Ba2NiMoO6 (110) surface [I4/m, No. 87], from the bulk band edges; ML-r²SCAN+U; EA 2.96 eV
LaNi2Sn3 [Cmcm, No. 63]; ML-r2SCAN; worst-axis ρ0λ 29.8 ×10⁻¹⁶ Ω m²
Na2TiSi2O7 [P-1, No. 2], P_{Si} center, under the most favorable growth conditions for the defect; ML-r²SCAN with HSE06 band edges (remark: further charges may be stable); ΔEf(q = -1) with the Fermi energy at the VBM 6.16 eV
RbRaPS4 (101) surface [Pnma, No. 62]; ML-r²SCAN+rVV10; tensile surface stress τ averaged over in-plane directions 0.12 N/m
CaTaRu2 [P4/mmm, No. 123]; ML-r2SCAN; interband contribution to ε2 at 0.5 eV 29.7
TlSBr [F-43m, No. 216]; ML-HSE06; estimated Eg (direct) 2.03 eV
Mn2Ir [I4/mmm, No. 139]; ML-r2SCAN; energy advantage of parallel spin alignment over the best alternative arrangement -331 meV per magnetic atom
SrBi3Ag4 [Pmm2, No. 25], neutral v_{Bi} center; ML-r2SCAN; net moment change per monovacancy (ΔM_vac) -0.001 μB
Fe3ReSb8 [P2/m, No. 10]; ML-r2SCAN; Debye-averaged speed of sound 3.09 km/s
Hf2Sc3Si [R-3m, No. 166]; ML-r2SCAN; figure of merit ρλ along the optimal transport axis 20.1 ×10⁻¹⁶ Ω m²
Ni2PdAl7 [P-4m2]; ML-r2SCAN; interband contribution to ε2 at 1.5 eV 13.7
Ca10Zn9Cr6Sn6Ge4 [P-42m]; ML-r2SCAN; energy of formation including the spin-orbit interaction -0.39 eV atom⁻¹
As3Ir3W3Au3O26 [P1, No. 1]; ML-r2SCAN; reflectance (λ = 650 nm) 17.4 %
YAg2Al2 [P4/nmm, No. 129]; ML-r2SCAN; elastic constant C12 58 GPa
FeSi64As7 [Amm2, No. 38]; ML-r2SCAN; spin polarization of the density of states at the Fermi level -33 %
CrMnGaC [P-3m1, No. 164]; ML-r2SCAN; elastic constant C33 303 GPa
BeSiSb2 [Pna2_1, No. 33]; ML-r²SCAN shifted to the HSE06 gap; direct absorption coefficient at 589 nm 4.6 per μm
Fe4CoAlSi4 [P4mm]; ML-r2SCAN; elastic constant C44 145.0 GPa
LiMnCoF7 [Pccn]; ML-r2SCAN; F_vib including zero-point energy at 50 K 57.3 meV/atom
NbS [R-3m], neutral Nb vacancy, Nb-rich; ML-r²SCAN+rVV10; unrelaxed E_form 1.81 eV
V9Cr3B8 [P2/m, No. 10]; ML-r2SCAN; worst-axis ρ0λ 21.5 ×10⁻¹⁶ Ω m²
Ag6TaNbSe8 [P-4m2, No. 115]; ML-r²SCAN and r²SCAN+rVV10; vibrational part of the static dielectric constant 0.363
BaPt2Co [R3m, No. 160]; ML-r2SCAN; smallest eigenvalue of the unscreened plasma frequency tensor 1.07 eV
CdBi2B2TeH4O8 [P-1, No. 2]; ML-HSE06; electronic polarisability 25.2 Å³ per formula unit
SrBe2N2 (10-11) surface [P-3m1, No. 164]; ML-r2SCAN; tensile surface stress τ averaged over in-plane directions 1.55 N/m
Zr6AuC4 [Cmcm]; ML-r2SCAN; absorptive part ε2 of the complex permittivity for 633 nm light 12.9
Ba2TaMnAgMoS8 [Pm]; ML-r2SCAN; elastic constant C12 30 GPa
Zn2HfAl [P63/mmc]; ML-r2SCAN (remark: probably metallic, and in good metals electrons carry most of the heat); minimum phonon thermal conductivity 0.93 W m⁻¹ K⁻¹
CdAl4P4S [Pmn2_1, No. 31]; ML-HSE06; volume per atom 21.4 Å³/atom
Cr3Co2CuSe7 [I4cm]; ML-r²SCAN+rVV10; spin polarisation of the current 76 %
SrPd6Rb [R-3m, No. 166]; ML-r2SCAN; reflectance (λ = 650 nm) 53.6 %
Hf2Zn2Sn [P6_3/m, No. 176]; ML-r2SCAN; lowest free-carrier plasma energy 2.60 eV